{"compound": "Au(111)/CaGeN2(110) stack", "method": "ML-r²SCAN+rVV10 with HSE06 band edges", "remark": "this method failed a lab check", "φBn [eV]": 2.71}
{"compound": "Sn0.51Zn0.36In0.13O1.575 glass", "method": "ML-r2SCAN", "remark": "a learned potential made the glass", "static relative permittivity εr": 14.8}